Estimates for ideal, clean interfaces

1. titanium digermanide (010) (Fddd) on copper(II) sulfide (0001) (P6_3/mmc): estimated r²SCAN+rVV10 separation work 1.23 J m-2
2. strontium titanate (110) (Pm-3m) on LiC(101) (Immm): estimated r²SCAN+rVV10 separation work 0.68 J m-2
3. palladium silicide (11−21)–sodium(110) interface: estimated r²SCAN+rVV10 (remark: this method has passed no lab check, and failed one on pairs that react) ideal work of separation (W_sep) 1.47 J m-2
4. Ba3SnO(110) (Pm-3m) on CaAg(001) (Cmcm): estimated r²SCAN+rVV10 separation work 0.82 J m-2
5. sodium fluoride (110)–nickel monoaluminide (110) interface: estimated r²SCAN+rVV10 (remark: this method failed a lab check: a work of adhesion's change between two substrates) ideal work of separation (W_sep) 0.7 J m-2
6. manganese aluminum (201) (P4/mmm) on Na2PtO2(010) (Immm): estimated r²SCAN+rVV10 (remark: this method failed a lab check: work of separation) separation work 1.35 J m-2
7. titanium trialuminide (001) (I4/mmm) on rhodium(100) (Fm-3m): estimated r²SCAN+rVV10 separation work 6.41 J m-2
8. molybdenum disilicide (101)–scandium(0001) interface: estimated r²SCAN+rVV10 (remark: this method has passed no lab check, and failed one on pairs that react) ideal work of separation (W_sep) 3.99 J m-2